Predictions of a model fitted to DFT for materials that may not exist (not calculations).

[ML-DFT (r2SCAN)] Au2 Ba4 N1 (#11): B0 = 21.4 GPa